## C17H8F3N5 (P-1)
ML-hybrid DFT (HSE06) results
estimated E_gap: 2.61 eV

## SnScO4 (tin scandium oxide) (Cm)
ML-hybrid DFT (HSE06) results
estimated E_gap: 2.69 eV

## LiCaAlO3 (C2/c)
ML-hybrid DFT (HSE06) results
estimated E_gap: 5.87 eV

## Hf3Mg2Ti6SiO22 (Cm)
ML-hybrid DFT (HSE06) results
estimated E_gap: 4.39 eV

## C3H16F7P (P63)
ML-hybrid DFT (HSE06) results
estimated E_gap: 8.75 eV

## Y2Mn2Te5 (yttrium manganese telluride) (R-3m)
ML-hybrid DFT (HSE06) results
estimated E_gap: 1.41 eV

## NiTiSeO6 (P-31c)
ML-hybrid DFT (HSE06) results
estimated E_gap: 3.61 eV

## Hg3HfTe2Cl6 (P21/c)
ML-hybrid DFT (HSE06) results
estimated E_gap: 3.57 eV

## TiCuO3 (titanium copper oxide) (P4/mbm)
ML-hybrid DFT (HSE06) results
estimated E_gap: 2.57 eV

## BaAsCr2O8 (C2/m)
ML-hybrid DFT (HSE06) results
estimated E_gap: 0.05 eV

## RbSnBr2F (P21/m)
ML-hybrid DFT (HSE06) results
estimated E_gap: 3.68 eV

## Sr3Hf3Te2WO18 (P312)
ML-hybrid DFT (HSE06) results
estimated E_gap: 4.45 eV

## Ba2SnPd3F18 (barium tin palladium fluoride) (P1)
ML-hybrid DFT (HSE06) results
estimated E_gap: 3.12 eV

## CaSn(CS3)2 (C2/m)
ML-hybrid DFT (HSE06) results
estimated E_gap: 2.12 eV

## Ca3MoO6 (calcium molybdenum oxide) (C2/m)
ML-hybrid DFT (HSE06) results
estimated E_gap: 3.70 eV

## Ga2Pt3Si (gallium platinum silicide) (R-3m)
ML-hybrid DFT (HSE06) results
estimated E_gap: 0.00 eV

## Ca4Sn2IrO8 (P-1)
ML-DD-r²SCANH with spin-orbit coupling results
estimated E_gap: 1.94 eV

## KMn2SbCl6 (R-3)
ML-hybrid DFT (HSE06) results
estimated E_gap: 3.72 eV

## DyAl2P3 (Cmc21)
ML-hybrid DFT (HSE06) results
remark: 4f levels left out
estimated E_gap: 1.29 eV

## K5OBrCl2 (Immm)
ML-hybrid DFT (HSE06) results
estimated E_gap: 2.36 eV

## Cs4RbBiNbO3 (P21/c)
ML-hybrid DFT (HSE06) results
estimated E_gap: 0.42 eV

## Sr2Ca3V3Zn4N13 (C2/m)
ML-hybrid DFT (HSE06) results
estimated E_gap: 2.16 eV

## Ta10Mn4Zn6Cr3O38 (P21)
ML-hybrid DFT (HSE06) results
estimated E_gap: 3.10 eV

## Bi2PdNiO6 (P21/c)
ML-hybrid DFT (HSE06) results
estimated E_gap: 1.75 eV

## Fr2IrF6 (francium iridium fluoride) (P-3m1)
ML-hybrid DFT (HSE06) results
estimated E_gap: 2.22 eV

## Bi2O2Te (P-3m1)
ML-hybrid DFT (HSE06) results
estimated E_gap: 0.55 eV

## Y2MgO4 (yttrium magnesium oxide) (P42/ncm)
ML-hybrid DFT (HSE06) results
estimated E_gap: 4.98 eV

## TlAlF6 (R-3)
ML-hybrid DFT (HSE06) results
estimated E_gap: 5.35 eV

## Mg14Ta7VMo7O44 (P-1)
ML-hybrid DFT (HSE06) results
estimated E_gap: 2.02 eV

## SrAgVO4 (strontium silver vanadium oxide) (P21/m)
ML-hybrid DFT (HSE06) results
estimated E_gap: 4.15 eV

## Ba2TiO3(TeO3) (R3)
ML-hybrid DFT (HSE06) results
estimated E_gap: 3.38 eV

## Cu8Al15SbO32 (C2/m)
ML-hybrid DFT (HSE06) results
estimated E_gap: 0.95 eV